Surrogate-model predictions for materials that may not exist:

Within ML-HSE06, HgTa<sub>2</sub>O<sub>6</sub> (P-31m, no. 162) is found to have an optical anisotropy Δn of 0.168.
Within ML-HSE06, defect antifluorite Li<sub>6</sub>CoO<sub>4</sub> is found to have an optical anisotropy Δn of 0.025.
BaMgSc2Se5 (R-3c) was studied in ML-HSE06, where its optical anisotropy Δn equals 0.122.
Pb<sub>15</sub>TiO<sub>17</sub> (Pmm2, no. 25) was studied in ML-r2SCAN and r2SCAN+rVV10, where its optical anisotropy Δn equals 0.130.
SrLa<sub>2</sub>IrO<sub>6</sub> (P2<sub>1</sub>/c, no. 14) was studied in ML-PBEsol+U, where its optical anisotropy Δn equals 0.128.
Sc3U2GaCu3F21 (Cm) was studied in ML-r2SCAN, where its optical anisotropy Δn equals 0.090.
Sr<sub>8</sub>HfSi<sub>2</sub>Ge<sub>4</sub>O<sub>22</sub> (Pmm2, no. 25) was studied in ML-r2SCANh, of the electrons alone, at long wavelengths, where its optical anisotropy Δn equals 0.017.
Fr<sub>2</sub>CuS<sub>2</sub> (Ibam, no. 72) was studied in ML-HSE06, where its optical anisotropy Δn equals 0.444.
MgF<sub>2</sub> (Pm-3n, no. 223) was studied in ML-r2SCAN0, of the electrons alone, at long wavelengths, where its optical anisotropy Δn equals 0.000.
zircon-type TbVO<sub>4</sub> was studied in ML-HSE06, on the structure from r2SCAN+U, of the electrons alone, at long wavelengths, where its optical anisotropy Δn equals 0.175.
Y3Ti2TlSe2O8 (P1) was studied in ML-r2SCAN, where its optical anisotropy Δn equals 0.245.
Within ML-r2SCAN and r2SCAN+rVV10, SnSiSe<sub>3</sub> (P2<sub>1</sub>/c, no. 14) is found to have an optical anisotropy Δn of 0.268.
Within ML-r2SCAN+rVV10 and HSE06, C8Li4SbO4 (P2/c) is found to have an optical anisotropy Δn of 0.586.
BaRb<sub>2</sub>SiS<sub>4</sub> (I222, no. 23) was studied in ML-r2SCAN, where its optical anisotropy Δn equals 0.035.
Sr2OSe (P4/nmm) was studied in ML-r2SCAN and r2SCAN+rVV10, where its optical anisotropy Δn equals 0.052.
Within ML-r2SCAN, RbMgWN<sub>3</sub> (Cmcm, no. 63) is found to have an optical anisotropy Δn of 0.361.
Rb<sub>2</sub>Na<sub>6</sub>VIO<sub>10</sub> (P2<sub>1</sub>/c, no. 14) was studied in ML-HSE06, where its optical anisotropy Δn equals 0.021.
Within ML-r2SCAN, TlAsO3 (P21/c) is found to have an optical anisotropy Δn of 0.068.
Within ML-r2SCANh, of the electrons alone, at long wavelengths, Sr<sub>2</sub>SiSe<sub>4</sub> (P2<sub>1</sub>, no. 4) is found to have an optical anisotropy Δn of 0.036.
MnAs<sub>2</sub>S<sub>6</sub> (R3, no. 146) was studied in ML-HSE06, where its optical anisotropy Δn equals 0.893.
Within ML-HSE06, Na5In2Ga3Se10 (P3m1) is found to have an optical anisotropy Δn of 0.177.
Within ML-r2SCAN+U and HSE06, Mn(SO<sub>2</sub>)<sub>2</sub>(PF<sub>6</sub>)<sub>2</sub> (Fdd2, no. 43) is found to have an optical anisotropy Δn of 0.043.
Mn<sub>3</sub>Al<sub>3</sub>Ga<sub>3</sub>Fe<sub>3</sub>O<sub>16</sub> (Imma, no. 74) was studied in ML-HSE06, where its optical anisotropy Δn equals 0.033.
Within ML-r2SCAN and r2SCAN+rVV10, C<sub>18</sub>H<sub>14</sub>N<sub>2</sub> (F-43m, no. 216) is found to have an optical anisotropy Δn of 0.043.
Zn2TiO4 (Fd-3m) was studied in ML-r2SCAN, where its optical anisotropy Δn equals 0.003.
InLaSe<sub>3</sub> (P6<sub>1</sub>, no. 169) was studied in ML-r2SCANh, of the electrons alone, at long wavelengths, where its optical anisotropy Δn equals 0.041.
MnHfTaO<sub>6</sub> (P4<sub>2</sub>nm, no. 102) was studied in ML-HSE06, where its optical anisotropy Δn equals 0.148.
Ga<sub>2</sub>S<sub>3</sub> (Imm2, no. 44) was studied in ML-HSE06, of the electrons alone, at long wavelengths, where its optical anisotropy Δn equals 0.041.
Within ML-HSE06, BaLa<sub>2</sub>Ge<sub>3</sub>P<sub>9</sub> (Fmm2, no. 42) is found to have an optical anisotropy Δn of 0.093.
Within ML-HSE06, Al<sub>2</sub>VTe<sub>4</sub> (P-3m1, no. 164) is found to have an optical anisotropy Δn of 0.184.
Ba<sub>2</sub>B<sub>4</sub>W<sub>2</sub>O<sub>13</sub> (I-4, no. 82) was studied in ML-r2SCAN and HSE06, where its optical anisotropy Δn equals 0.067.
CdSn2O3 (Pnma) was studied in ML-r2SCAN and r2SCAN+rVV10, where its optical anisotropy Δn equals 0.161.